Estimates from a network trained on simulations for materials that may not exist (not calculations)

crystal; symmetry; case; functional; remark; result
MgIn10Se10S6; R-3m; -; ML-r2SCAN+rVV10; -; me* 0.152 m_e
6H-SiC(0001)–V interface; -; -; ML-r2SCAN with HSE06 band edges; this method failed a lab check; Schottky barrier to the conduction band 0.76 eV
P-62m TaN(10-11) on I-42d CuGaS2(110); -; -; ML-r2SCAN+rVV10; this method failed a lab check; work of interfacial separation 1.56 J/m^2
Zn5SeS4; R3m; -; ML-hybrid DFT (HSE06); -; optical permittivity ε_opt 5.36
interface between Na(110) and ilmenite-structured MgTiO3(10−14); -; -; ML-r2SCAN+rVV10 with HSE06 band edges; -; Schottky barrier to the conduction band 0.51 eV
Zr3Ni3Sb4; I-43d; -; ML-hybrid DFT (HSE06); -; optical permittivity ε_opt 27.2
GeSb2Br2; P-3m1, #164; Li(i); an ML model of the study of a defect (r2SCAN+rVV10, against HSE06's band edges); further charges may be stable; defect formation energy at mid-gap under the most favorable growth conditions 0.61 eV
CdSTe (6.25% Te)/InAsP (31.25% P) heterostructure, coherently strained to (001)-oriented InP; -; -; ML-HSE06 + spin-orbit coupling; this method failed a lab check; valence band discontinuity ΔEv (positive if higher in CdS0.9375Te0.0625) -1.02 eV
Ta2SC; R-3m; -; ML-DFT-PBEsol; -; estimated band gap 0.00 eV
Ba2Bi2S5; P21/m, #11; Cl(S); ML-hybrid DFT (HSE06); further charges may be stable; (+/0) donor level above the valence band 1.79 eV
interface between Pt3Sn(111) and Ta-ended CuAl2-structured Ta2B(001); -; -; ML-r2SCAN+rVV10; this method failed a lab check; work of separation (WoS) 4.91 J/m^2
glassy Zr21.7Hf9.7Si3Al3O40.6N21.9; -; -; ML-r2SCAN+rVV10; a learned potential made the glass; modulus of elasticity 150 GPa